About these data: all values are estimated by a machine-learned model of the named method and are neither calculated nor measured. Some random noise has been added.

The estimated r2SCAN prediction for the work of separation after relaxation of the Al3Sc(111)-on-AlF3(01-12) interface carrying carbon at 9.0 atoms per nm² (remark: not checked against measurements) is 0.9 J/m^2.
For AlF3(10-10) coated with Ti(0001), with 5.0e14 chromium atoms per square centimetre at the boundary (remark: not checked against measurements), we find the estimated r2SCAN relaxed separation work (lower of the values for leaving the impurity on the film or on the substrate) to be 1.1 J/m^2.
For the relaxed work of separation (cost per unit area of detaching the film, with the impurity on the more favourable face) of an overlayer of Ni(111) on MgGa2O4(001) with an amount of boron equivalent to 1/4 ML at the buried interface (remark: this method failed a lab check: a work of adhesion's change between two substrates), estimated r²SCAN+rVV10 yields 1.97 J/m^2.
Note that the estimated HSE06 E_bind (positive if bound) for neutral pair from neutral constituents for the complex formed by scandium-site rhenium and oxygen-site carbon in C-type scandium oxide is 3.2 eV.
